| Formula | Theory | Unrelaxed work of separation [J/m²] |
|---|---|---|
| 1L-Sb2Te3 contacted by Cr (110) | ML-r2SCAN+rVV10 | 3.3 |
| 1L-GeS contacted by TiN (100) | ML-r2SCAN+rVV10 | 0.8 |
| 1L-PtS2 contacted by 1T-TaS2 | ML-r2SCAN+rVV10 | 0.3 |
| 1L-MoSSe (Se side down) contacted by Fe (110) | ML-r2SCAN+rVV10 | 1.4 |
| 1L-WSe2 contacted by Ag (110) | ML-r2SCAN+rVV10 | 0.7 |
| 1L-Sb2Te3 contacted by Mg (0001) | ML-r2SCAN+rVV10 | 0.8 |
| 1L-phosphorene contacted by Pt (100) | ML-r2SCAN+rVV10 | 3.6 |
| 1L-PtSe2 contacted by ZrSiTe | ML-r2SCAN+rVV10 | 0.3 |
| 1L-MoS2 contacted by Ga (010) | ML-r2SCAN+rVV10 | 0.5 |
| 1L-MoSSe (S side down) contacted by Nb (100) | ML-r2SCAN+rVV10 | 3.5 |
| monolayer Sb2Te3 on Zr(0001) | ML-r2SCAN+rVV10 | 3.9 |
| 1L-antimonene contacted by Mo (100) | ML-r2SCAN+rVV10 | 4.3 |
| 1L-BiOBr contacted by NiSi2 (111) | ML-r2SCAN+rVV10 | 0.3 |
| monolayer ZrS2 on NbN(100) | ML-r2SCAN+rVV10 | 1.7 |
| 1L-HfS2 contacted by NiSi2 (110) | ML-r2SCAN+rVV10 | 0.4 |
| monolayer SnO on Y(10-10) | ML-r2SCAN+rVV10 | 1.7 |